TbAg4As2 (space group P4_2/mnm, No. 136)
functional: ML-DFT-r2SCAN
daylight through a 10 nm film: 24.9 %

Hf2Pd8P (space group Immm)
functional: ML-DFT-r2SCAN
daylight through a 10 nm film: 20.0 %

Sr2BeAg3Sb4 (space group P-4m2, No. 115)
functional: ML-r2SCAN+rVV10
daylight through a 10 nm film: 30.5 %

Sc2PtGa6 (space group P-3m1, No. 164)
functional: ML-DFT-r2SCAN
daylight through a 10 nm film: 19.3 %

SrAu12 (space group I4/mmm, No. 139)
functional: ML-DFT-r2SCAN
daylight through a 10 nm film: 42.9 %

Sc4Co3Si2Os3 (space group Cmc21)
functional: ML-DFT-r2SCAN
daylight through a 10 nm film: 20.4 %

Rh5CuSc4 (space group P4/mmm, No. 123)
functional: ML-DFT-r2SCAN
daylight through a 10 nm film: 33.4 %

ScBe2BN (space group Cmcm, No. 63)
functional: ML-DFT-r2SCAN
daylight through a 10 nm film: 41.8 %

Sc3NiAg (space group Fmmm)
functional: ML-DFT-r2SCAN
daylight through a 10 nm film: 36.1 %

Ca16Pt7 (space group Fm-3m)
functional: ML-DFT-r2SCAN
daylight through a 10 nm film: 42.1 %

Y3ZrP4 (space group Cmmm, No. 65)
functional: ML-DFT-r2SCAN
daylight through a 10 nm film: 39.1 %

Y2MgZn7 (space group P-4m2)
functional: ML-DFT-r2SCAN
daylight through a 10 nm film: 40.0 %